Estimates, from a fitted model

Columns: ML-estimated bulk modulus K [GPa]; ML-estimated highest Raman-active frequency [cm-1]
Ni3Si0.855P0.045 is 210, 379
RbPtS2 is 28, 371
Br2CuO6 is 23, 928
K2IrO3 is 58, 626
NbB12 is 240, 1078
MnCu2Te is 74, 187
Cr2GeN is 170, 571
CdSb2Sn is 48, 190
YTe2 is 61, 170
Sc2MnO4 is 170, 653
WO is 270, 396
Mo2Nb is 250, 313
Ta2Sn2Mo3N4 is 210, 599
Mn2Tl1.9Cd0.1O7 is 200, 693
TmS2 is 90, 387
EuCd6 is 47, 157
CHo2N6Sn4 is 79, 1274
Pd0.0534Al0.8366B2 is 170, 994
Se0.1O0.9 is 8, 1386
Ho2MgP4 [Fd-3m] is 80, 384
NdGaGe is 80, 247
Ge0.71Sn0.3Te is 34, 140
KInCr4O8 is 160, 709
ZnIF is 23, 396